LiPbZnTaO$_6$ (No. 146); ML-r2SCAN+rVV10; hole effective mass: 3.01 m₀